Rough figures, taken from calculations and perturbed at random.

Within approximate HSE, the (+/0) defect level below the bottom of the conduction band for an arsenic-on-gallium antisite complexed with boron at the gallium position in zinc-blende gallium(III) arsenide comes to 0.52 eV.
The approximate r²SCAN number for the E_seg,min of the Ta(Tc) alloy at 600 K is about -0.5 eV.
Turning to carbon at the oxygen position complexed with nitrogen at the oxygen position in monoclinic hafnium dioxide (remark: a level of C_O–N_O may be missing), the approximate HSE metastable (+/0) defect level above the top of the valence band amounts to about 3.91 eV.
The approximate r²SCAN prediction for the (0/-) defect level above the top of the valence band of boron at the carbon position complexed with boron at the silicon position in 4H-carborundum is 0.6 eV.
Approximate r²SCAN Gibbs free energy of grain boundary segregation for the Pd(Si) alloy at 400 K: about -1.4 eV.
Method: approximate r²SCAN; property: energy at the substitutional site in the seventh Ge atomic layer relative to the main interface site; structure: antimony occupying the germanium site at the interface of GaAs grown on (001)-oriented germanium (1.55×10¹⁴ atoms/cm²); value: about 0.1 eV.
The approximate HSE value of the (+/0) defect level above the top of the valence band for Ge on Ga's site next to a vacancy of Ga in β-Ga2O3 (C2/m) (remark: the host may rearrange around Ge_Ga–v_Ga(+1)) is 0.9 eV.
We report the approximate HSE06 with spin–orbit coupling CBO (In0.125Ga0.875N − In0.25Al0.75N) for InAlN (In fraction 0.25)/InGaN (In fraction 0.125), strained to ZnO (0001) as about -0.36 eV.
Our approximate r2SCAN+rVV10 with HSE06 band edges estimate of the CBO (HfS3 − CdTe) for cubic CdTe(110) with a monoclinic HfS3(001) overlayer is about -0.54 eV.
Note that the approximate r2SCAN+rVV10 with HSE06 band edges VBO (HfSe2 − ScAlN2) for P-3m1 HfSe2(0001) on Pmc21 ScAlN2(110) [wurtzite (10-10)] is about 0.2 eV.
The approximate PBE0 number for the (3+/+) defect level above the top of the valence band of carbon at the oxygen position complexed with titanium at the gallium position in β-gallia is about 2.19 eV.
